tetragonal Hf6NiAlSb (space group I4cm)
functional: ML-DFT-r2SCAN
B0: 125 GPa

trigonal Sc2CF2 (space group P-3m1), Si_C
functional: ML-r2SCAN+rVV10 with HSE06 band edges
remark: further charges may be stable
(-/0) acceptor level above the valence band: 1.6 eV

triclinic Ca7Zr7Nb7In4Ir14Au (space group P1)
functional: ML-DFT-r2SCAN
shear modulus of elasticity: 54 GPa

orthorhombic ZnBeP2ON4 (space group Imm2)
functional: ML-DFT-r2SCAN
ΔEf: -1.1 eV/atom

RhO(PO4) (space group C2/c)
functional: ML-DFT-r2SCAN
B0: 93 GPa

orthorhombic Sc3MgC4 (space group Immm)
functional: ML-DFT-r2SCAN
shear modulus of elasticity: 114 GPa

orthorhombic V2Ru5Ge (space group Pbam)
functional: ML-DFT-r2SCAN
ΔEf: -0.3 eV/atom

cubic PbSe (space group Fm-3m), Gd_Pb
functional: ML-DFT-HSE06
remark: further charges may be stable; 4f levels left out
(0/+) donor level above the valence band: 0.7 eV

tetragonal La8YMg6Sb18 (space group P4/nmm)
functional: ML-r2SCAN+rVV10
ΔEf: -1.0 eV/atom

PbSn0.5Ti0.5O3/SrHfO3 on PbHf0.75Ti0.25O3(001)
functional: an ML model of a dielectric-dependent hybrid + SOC
remark: this method failed a lab check
VBM of PbSn0.5Ti0.5O3 relative to SrHfO3: 1.2 eV

amorphous P oxide
functional: ML-r2SCAN+rVV10
remark: a learned potential made the glass
formation energy E_f: -2.2 eV/atom

cubic Ba3Pd4Ag4 (space group I-43m)
functional: ML-DFT-r2SCAN
ΔEf: -0.4 eV/atom

Rb2CrSe2 (space group Ibam)
functional: ML-r2SCAN and r2SCAN+rVV10
total (electronic + ionic) dielectric constant: 8

amorphous Y52Zr42Al6 oxynitride with 44% N
functional: ML-DFT-r2SCAN
remark: a learned potential made the glass
ε(0): 23

Mg2Er–GaP(100) interface
functional: ML-DFT-r2SCAN
interfacial energy: -1.0 J/m²

cubic YN (space group Fm-3m)
functional: ML-DFT-r2SCAN
orientation-averaged linear expansion coefficient α(300 K): 9 ppm/K

scheelite-type BaWO4(101) covered by Sn(100)
functional: ML-r2SCAN+rVV10 with HSE06 band edges
Schottky barrier to the conduction band: 2.8 eV

Tb2Ge2O7 (space group C2/m), Ge migration by the vacancy mechanism, charge: 2, path: the easiest
functional: ML-r2SCAN on a learned potential's paths
E_mig: 1.5 eV

SnTaS2 (space group P63/mmc)
functional: ML-DFT-r2SCAN
remark: without LO-TO splitting
highest optical phonon frequency at Γ: 407 cm-1

Pt2ZnIn (space group Fm-3m)
functional: ML-r2SCAN+rVV10
B0: 183 GPa

ScAgTe2 (space group P-421m)
functional: ML-r2SCAN+rVV10
remark: without LO-TO splitting
highest optical phonon frequency at Γ: 216 cm-1

TiRe(100)/Ge(110), coincidence cell 3
functional: ML-r2SCAN+rVV10
remark: this method failed a lab check
work of separation (WoS): 4.2 J/m²

rhombohedral Y2BiScO6 (space group R-3)
functional: ML-DFT-HSE06
predicted band gap Eg: 4.3 eV

junction between InxGa1−xAs (x = 0.9375) and ZnxMg1−xSe (x = 0.375) grown on GaAs(001)
functional: ML-HSE06 + SOC
remark: this method failed a lab check
CBM of Zn0.375Mg0.625Se relative to In0.9375Ga0.0625As: 0.9 eV